ML-r2SCAN predicts that LaNbO4 (space group I41/a) has an effective mass of holes of 3.00 m_e.

ML-r2SCAN+rVV10 predicts that CuAlP2S6 (space group P2_1, #4) has an effective mass of holes of 1.81 m_e.

ML-r2SCAN predicts that MgBeZnP2 (space group P63) has an effective mass of holes of 0.46 m_e.

ML-r2SCAN+U predicts that Na3PuBr2Cl6 (space group C2/m, #12) has an effective mass of holes of 5.0 m_e.

ML-r2SCAN+rVV10 predicts that C12H21NO2 (space group P-1, #2) has an effective mass of holes of 12.7 m_e.

ML-r2SCAN predicts that Mg3Zn3H10Cl2 (space group Pca2_1, #29) has an effective mass of holes of 1.92 m_e.

ML-r2SCAN, averaged at 300 K, over all directions gives Na3Ba2BiO5 (space group C2/m, #12) an average effective mass of holes of 3.17 m_e.

ML-r2SCAN+U+rVV10 predicts that C10H32CoN6O16As2 (space group P-1, #2) has an effective mass of holes of 25.6 m_e.

ML-r2SCAN gives LiSrScO3 (space group Pnma) an effective mass of holes of 2.38 m_e.

ML-r2SCAN+rVV10 predicts that Ge14H20N2O10 (space group P-1, #2) has an effective mass of holes of 3.02 m_e.

ML-r2SCAN+rVV10 gives Ca4SiI4 (space group C2/m, #12) an effective mass of holes of 0.94 m_e.

ML-r2SCAN gives CaLa2ZrO6 (space group R3, #146) an effective mass of holes of 3.9 m_e.

ML-r2SCAN+rVV10 gives Na2AgScCl6 (space group R3, #146) an effective mass of holes of 6.0 m_e.

ML-r2SCAN+rVV10 gives CsHgRhCl6 (space group P312, #149) an effective mass of holes of 10.9 m_e.

ML-r2SCAN+rVV10 gives P3N5 (phosphorus(V) nitride) (space group P-3, #147) an effective mass of holes of 1.66 m_e.

ML-r2SCAN predicts that In2Ge2Te8AuI (space group I-4m2) has an effective mass of holes of 0.79 m_e.